Surrogate-model predictions

silicon, substitutional bismuth complexed with an iron interstitial
functional: ML-estimated HSE
remark: shallow levels aren't counted
(1+/2+) double donor level above the valence band: 0.33 eV

monoclinic hafnium oxide, cadmium substituting for hafnium complexed with a copper interstitial
functional: ML-estimated HSE
remark: shallow levels aren't counted
(1-/0) acceptor level above the valence band: 3.05 eV

wurtzite AlN [P63mc], Al on N's site next to Y on Al's site
functional: ML-HSE
remark: shallow levels aren't counted
(1+/2+) double donor level above the valence band: 2.86 eV

zinc oxide, germanium substituting for zinc complexed with a copper interstitial
functional: surrogate HSE
remark: shallow levels aren't counted
(1+/3+) transition level above the valence band: 1.79 eV